Estimates, from a fitted model

# ML-estimated Debye temperature Θ_D [K]; ML-estimated linear thermal expansion coefficient [10⁻⁶ K⁻¹]; ML-estimated thermal conductivity [W/(m K)]; ML-estimated melting point [K]
SrIrFe3 = 264, 11.8, 9, 1422
YMg3H9 = 616, 14.2, 4.2, 993
La6RuSb2 = 178, 12.5, 1.1, 1469
V4Ta2O = 342, 8.2, 13, 2003
Pr6FeP2 = 214, 12.5, 1.3, 1343
VAsSe = 349, 12.1, 3.2, 1431
AgNiVO4 = 378, 10.4, 1.9, 1284
BaSB4 [Cmmm] = 586, 8.3, 8, 2162
K2Al3AgSe6 = 197, 19.7, 0.72, 1105
Nd4Si2Cl2O9 = 386, 10.8, 2.7, 2018
Pt0.9B0.1 = 236, 8.6, 40, 1676
La11Mn4In9 = 191, 12.5, 1.4, 1270
Ba2Mn2CaP2O2 = 289, 14.7, 2.2, 1641
MnCd = 241, 19.5, 26, 1168
N4.944Si2.832Al0.2218Ga0.0022 = 900, 2.8, 38, 1863